The numbers that follow are not calculations or measurements: all are machine-learned estimates of what the specified method would give. Some random noise has been added.

Here the segregation energy (negative when the best interface site is more stable than a site inside the semiconductor) for the amorphous ScTaO4/Si(001) interface with the F_i defect (remark: an idealized interface; a learned potential made the glass) is given by ML-predicted r2SCAN as -2.74 eV.
As for Sb occupying one Si site at the boundary between SiGe(001) and a film of amorphous SrO (remark: an idealized interface; a learned potential made the glass), the dopant segregation energy (best interface site relative to the semiconductor interior, negative if the interface is preferred) with ML-predicted r2SCAN comes out at -0.4 eV.
For the interfacial segregation energy (energy at the preferred interface site, taking the semiconductor interior as zero) for amorphous Hf0.7Ga0.3O1.85 on SiGe3(001) with Bi substituting for Si at the interface (remark: an idealized interface; a learned potential made the glass), the ML-predicted r2SCAN value is about -0.34 eV.
The ML-predicted r2SCAN+rVV10 result for the impurity-modified work of separation of the Ag(001)/polar orthorhombic hafnia-type HfO2(210) boundary decorated with S at a coverage of 0.36 ML (remark: this method failed a lab check: a work of adhesion's change between two substrates) is 0.85 J/m².
If you need the interface segregation energy (referenced to the dopant inside the semiconductor, negative if the best interface site attracts it) for the B interstitial in the interfacial region of HfNi2Si2/Si(001) (remark: an idealized interface), ML-predicted r2SCAN gives about -3.9 eV.
Modelling Mo(110) on Hf-ended SrHfO3(101) (orthorhombic perovskite structure) with a sheet density of 3.0e14 C atoms per cm² between them (remark: not checked against measurements) with ML-predicted r2SCAN, one finds that the relaxed separation work is about 1.09 J/m2.
Q: What is the ML-predicted HSE06 defect-pair binding energy (all species neutral, positive for attraction) for a pair of adjacent defects in GaP comprising the Y-on-Ga substitution and the Zr_i defect? A: 0.7 eV.
Next is substitutional Sb located at the Si(001)/HfB2 boundary (remark: an idealized interface), where ML-predicted r2SCAN puts the segregation energy (dopant energy at the best interface site minus that inside the semiconductor) at -1.0 eV.
ML-predicted HSE06 predicts the pairwise binding energy for the nearest-neighbour configuration of the Pt_i defect and Sc occupying one B site in BAs (F-43m) (remark: all defects neutral) to be about 2.9 eV.
ML-predicted r2SCAN | the Se_Si substitutional defect at the plane of contact between HfGe and Si(001) (remark: an idealized interface) | dopant segregation energy | about -2.4 eV
Next is Cl occupying one O site and an empty Ti lattice site side by side in anatase TiO2, where ML-predicted HSE06 puts the pair dissociation energy (energy needed to split the neutral pair into isolated neutral defects) at 5.04 eV.
Based on ML-predicted HSE06, the defect binding energy (pair and separate parts all uncharged, positive means bound) for the Be-on-Si substitution and one Pd atom in an interstitial position in adjacent positions in the zircon, ZrSiO4 lattice is estimated at 6.0 eV.
Q: What is the ML-predicted r2SCAN+rVV10 film-substrate work of separation (including relaxation, with the impurity remaining on the surface where it is more stable) for Au(001) on W2C(101) (ζ-Fe2N structure) with 4.7e14 atoms/cm² of B where the two meet (remark: this method has passed no lab check, and failed one on pairs that react)? A: about 2.21 J/m2.
The relaxed interfacial work of separation for IrO2(110) (rutile structure) covered first with 11.7 atoms/nm² of P and then with Rh(111) (remark: this method has passed no lab check, and failed one on pairs that react), according to ML-predicted r2SCAN+rVV10, is 2.5 J/m2.
As for a complex of Nb at a site normally held by Mo and Sb on the Mo sublattice at nearest-neighbour separation in monolayer MoSe2, the association energy (energy released on pairing, with all species neutral) with ML-predicted HSE06 comes out at about 0.8 eV.
